## V$_{5}$Ge$_{2}$P in I4/mcm, No. 140
ML-DFT (r2SCAN) results
plasma frequency: 2.84 eV

## Sr-Pd-Ga compound Sr$_{3}$PdGa$_{3}$ in C2/m, No. 12
ML-DFT (r2SCAN) results
plasma frequency: 2.78 eV

## W-Ga compound W$_{6}$Ga$_{7}$ in R-3m, No. 166
ML-DFT (r2SCAN) results
plasma frequency: 3.31 eV

## EuPd3B in Pm-3m
ML-DFT (r2SCAN) results
plasma frequency: 3.23 eV

## Y-Ru-Zn compound Y$_{2}$RuZn$_{2}$ in C2/m, No. 12
ML-DFT (r2SCAN) results
plasma frequency: 2.94 eV

## ScTaSn3 in P63/mmc
ML-DFT (r2SCAN) results
plasma frequency: 2.77 eV

## Rh-Ag-Ga compound Rh$_{2}$AgGa$_{9}$ in P4/mmm, No. 123
ML-DFT (r2SCAN) results
plasma frequency: 5.19 eV

## Ni5Te in Cmmm
ML-DFT (r2SCAN) results
plasma frequency: 3.70 eV

## CaScTe$_{2}$ (calcium scandium telluride) in P6$_{3}$/mmc, No. 194
ML-r²SCAN+rVV10 results
plasma frequency: 2.67 eV

## Hf-Pd-Ti compound HfPd$_{5}$Ti$_{6}$ in P2/m, No. 10
ML-DFT (r2SCAN) results
plasma frequency: 3.01 eV

## Rh2TiGa in C2/m
ML-DFT (r2SCAN) results
plasma frequency: 3.64 eV

## Pb$_{3}$Ir$_{3}$O$_{11}$ (lead iridium oxide) in Pn-3, No. 201
ML-DFT (r2SCAN) results
plasma frequency: 1.24 eV

## ZrV2Ru3 in P4/mmm
ML-DFT (r2SCAN) results
plasma frequency: 3.92 eV

## Mn-Fe-Ru-Al compound MnFeRuAl in I4$_{1}$md, No. 109
ML-DFT (r2SCAN) results
plasma frequency: 1.89 eV

## La-Ca-Zn compound La$_{4}$CaZn in P4/mmm, No. 123
ML-DFT (r2SCAN) results
plasma frequency: 2.81 eV

## DyCuPb in P63/mmc
ML-DFT (r2SCAN) results
plasma frequency: 3.05 eV

## Y8As3BiSe3 in C2/m
ML-r²SCAN+rVV10 results
plasma frequency: 2.79 eV

## Mg$_{2}$Te$_{20}$Pd$_{16}$Pt$_{3}$ in C2/m, No. 12
ML-DFT (r2SCAN) results
plasma frequency: 2.51 eV

## Fe$_{4}$GaSb$_{3}$ (iron gallium antimonide) in Pma2, No. 28
ML-DFT (r2SCAN) results
plasma frequency: 3.03 eV

## Sr2Ta16Zn6Ru8Rh in P3m1
ML-DFT (r2SCAN) results
plasma frequency: 2.34 eV

## Sm$_{8}$Eu$_{2}$Ni$_{6}$Sn$_{4}$C$_{3}$ in Pmmn, No. 59
ML-r²SCAN, from the Fermi surface results
mean plasma frequency: 1.48 eV

## Ru-Bi compound RuBi$_{4}$ in I4/m, No. 87
ML-DFT (r2SCAN) results
plasma frequency: 3.05 eV

## Rh-Ir-Zn-Ga compound RhIrZnGa in F-43m, No. 216
ML-DFT (r2SCAN) results
plasma frequency: 6.28 eV

## Zr$_{2}$TiB$_{6}$ (zirconium titanium boride) in Pbam, No. 55
ML-DFT (r2SCAN) results
plasma frequency: 3.48 eV

## Ti$_{5}$FeSb$_{2}$ (titanium iron antimonide) in I4/mmm, No. 139
ML-DFT (r2SCAN) results
plasma frequency: 2.63 eV

## Pd2NdAs2 in I4/mmm, no. 139
ML-DFT (r2SCAN) results
plasma frequency: 4.43 eV

## Sr5V6 in Cmmm
ML-DFT (r2SCAN) results
plasma energy in r2SCAN: 1.86 eV

## SrAlSi$_{2}$ (strontium aluminum silicide) in P-3m1, No. 164
ML-DFT (r2SCAN) results
plasma frequency: 2.49 eV

## Ru2TaSi in Fm-3m
ML-DFT (r2SCAN) results
plasma frequency: 3.58 eV

## V-Ru-Ga compound V$_{4}$Ru$_{5}$Ga in P4/mmm, No. 123
ML-DFT (r2SCAN) results
plasma frequency: 3.77 eV

## SrLiCu$_{2}$Ag$_{2}$Cl$_{12}$ in Pmma, No. 51
ML-r²SCAN+rVV10, from the Fermi surface results
mean plasma frequency: 1.43 eV

## Al-In-Cu-Au compound Al$_{3}$In$_{9}$Cu$_{4}$Au$_{42}$ in P2/m, No. 10
ML-DFT (r2SCAN) results
plasma frequency: 5.54 eV